β-Al0.25In0.5Ga1.25O3/β-AlInxGa1−xO3 (x = 0.25) heterojunction (substrate: β-Al0.5In0.5GaO3(−201)) by an ML model of a dielectric-dependent hybrid + SOC (remark: this method failed a lab check) -> valence-band edge of β-Al0.25In0.5Ga1.25O3 above that of β-AlIn0.25Ga0.75O3 0.4 eV
SrSnxTi1−xO3 (x = 0.75)/BaHfxTi1−xO3 (x = 0.5) heterojunction (substrate: LaInO3(001)) by an ML model of a dielectric-dependent hybrid + SOC (remark: this method failed a lab check) -> valence-band edge of SrSn0.75Ti0.25O3 above that of BaHf0.5Ti0.5O3 -0.3 eV
PbZr0.5Hf0.5O3/AgNbO3 on Ba0.5Pb0.5TiO3(001) by an ML model of a dielectric-dependent hybrid + SOC (remark: this method failed a lab check) -> valence-band edge of PbZr0.5Hf0.5O3 above that of AgNbO3 0.0 eV
silver tantalate/potassium niobate heterojunction (substrate: NaNb0.75Sb0.25O3(001)) by an ML model of a dielectric-dependent hybrid + SOC (remark: this method failed a lab check) -> valence-band edge of AgTaO3 above that of KNbO3 0.7 eV